Neural-network predictions:

Calculations on Tl6C2O7 (space group P-3) with ML-r²SCAN yield an estimated least direct gap with spin-orbit coupling of 2.27 eV. Calculations on BaSe3 (space group P21/m) with ML-r²SCAN+rVV10 yield an estimated least direct gap with spin-orbit coupling of 1.00 eV. Calculations on the sodium mercury tin sulfide Na2Hg3Sn2S8 (space group Aea2) with ML-HSE yield an estimated least direct gap with spin-orbit coupling of 2.34 eV. Calculations on the rubidium selenide RbSe (space group P2_1/c) with ML-HSE yield an estimated least direct gap with spin-orbit coupling of 2.14 eV.